Properties predicted by machine learning for materials that may not exist (not calculations).

1. junction between Sn0.09375Si0.90625 and Ge0.25Si0.75 on a (110) Ge substrate: ML-HSE06 + spin-orbit coupling (remark: this method failed a lab check) valence band offset ΔEv (positive if lower in Si0.75Ge0.25) 0.00 eV
2. amorphous La47Ta25Ge16Mg12 oxide: ML-r²SCAN+rVV10 (remark: a learned potential made the glass) E-modulus 87 GPa
3. Mg3YTe3N in I-42m: ML-r2SCAN B0 50.1 GPa
4. Na5MnO2Se in P21: ML-r²SCAN+rVV10 estimated bandgap energy 0.56 eV
5. RbBaBiF6 in C2/c, neutral F vacancy, F-rich: ML-r²SCAN+U formation energy E_f 5.03 eV
6. Zr5Co in P4/mmm: ML-r2SCAN free-carrier plasma frequency 3.79 eV
7. SrMnIrPd2 in I-4m2: ML-r2SCAN G 37.1 GPa
8. Ta host with Ru solute at T = 900 K: ML-r2SCAN segregation free energy at grain boundaries (ΔF_seg) -0.43 eV
9. PdCu contact to Ge(111): ML-r²SCAN with HSE06 band edges (remark: this method failed a lab check) Schottky barrier Φn 0.64 eV
10. I4/mmm WSi2(101)/Ibam GeSe2(110) junction: ML-r²SCAN+rVV10 (remark: this method failed a lab check) work of separation (WoS) 0.65 J/m2
11. La2Te2O9 in C2, temperature: 300 K: ML-r²SCAN+rVV10 monoisotopic lattice thermal conductivity 3.21 W/(m K)
12. a-Ge12Se82Te6: ML-r²SCAN+D3 (remark: a learned potential made the glass) form. energy 0.00 eV atom⁻¹
13. interface between crystalline Cr3W and a-Al2O3, with 4.5 interfacial O atoms per nm²: ML-r2SCAN (remark: a learned potential made the glass) work of adhesion Wad for rigid separation 1.91 J/m2
14. Mg11NbO8(BO3)4 in Pmc21: ML-r²SCAN+U E_f -2.94 eV atom⁻¹
15. CdYAsS(0001) surface in R3m: ML-r²SCAN+rVV10 ionisation energy 4.81 eV
16. Sr2CuSi2(010) surface in C2/m: ML-r2SCAN vacuum work function 3.10 eV
17. AcV2O4 in C2/c: ML-r2SCAN hole mass 5.2 mₑ
18. In0.5625Ga0.4375As/AlAs on InP(001): ML-HSE06 + spin-orbit coupling (remark: this method failed a lab check) valence band offset ΔEv (positive if lower in AlAs) 0.41 eV
19. Na2BaV4O12 in P4/nbm: ML-HSE06 high-frequency dielectric constant 3.09
20. MnS in Fm-3m, manganese vacancy migration, ion charge: 2, path: the easiest: ML-HSE06 on a learned potential's paths activation barrier for hopping 0.89 eV
21. Y5Sn3C4 in P4/mbm, diffusion of interstitial tin, path: the easiest: ML-r²SCAN on a learned potential's paths activation barrier for hopping 0.40 eV
22. SrTiGe2O7 in P21/c: ML-r²SCAN+rVV10 estimated bandgap energy 3.69 eV
23. B12H8Na2N4 in P21/c: ML-r²SCAN+rVV10 electron effective mass 2.24 mₑ
24. Mg15BAsS15(21-31) surface in R3m: ML-r2SCAN γ_surf 0.73 J/m2
25. Fm-3m HgO(100) with a Fd-3m PrPt2(100) overlayer: ML-r²SCAN+rVV10 with HSE06 band edges (remark: this method failed a lab check; 4f levels left out) Schottky barrier Φn -0.47 eV
26. La2Re3B7 in Pcca: ML-r2SCAN free-carrier plasma frequency 1.85 eV
27. Mo5Si3 on AlGaAs2(110): ML-r²SCAN with HSE06 band edges (remark: this method failed a lab check) Schottky barrier Φn 0.79 eV
28. Cu2ZnSnSeS3 in P1, palladium dopant on a sulfur site, growth conditions most conducive to defect formation: ML-r²SCAN with HSE06 band edges (remark: further charges may be stable) defect formation energy E^f for a mid-gap Fermi level 1.68 eV
29. KSrY(BO3)2 in P21/m, neutral oxygen vacancy, O-rich: ML-r2SCAN formation energy E_f 6.45 eV
30. ScU2P4 in C2/m: ML-r2SCAN free-carrier plasma frequency 1.49 eV
31. Ni2Ga3 contact to Ga2AsSb(001): ML-r²SCAN with HSE06 band edges (remark: this method failed a lab check) Schottky barrier Φn 0.15 eV
32. junction between GaSb0.375As0.625 and InSb0.1875P0.8125 on a (001) ZnSe substrate: ML-HSE06 + spin-orbit coupling (remark: this method failed a lab check) conduction band offset ΔEc (positive if lower in GaAs0.625Sb0.375) -0.32 eV